Crystal  Space group  Method  Largest atom-resolved magnetic moment [μB]
Gd2AsBr2  P-3m1  ML-r2SCAN+rVV10  7.1
PuIrO4  Cmmm  ML-PBE0  3.40
La2NiTiO6  P21/c  ML-r2SCAN+U  1.70
Ra24V7RuO48  Cm  ML-HSE  1.40
Rh2Ir  P-1  ML-r²SCAN  0.383
NaFeZrO4  P3m1  ML-r2SCANh  3.9
Ni19OsO20  P-1  ML-r2SCAN+U  1.72
BaMgFe4O8  P-31m  ML-HSE  3.73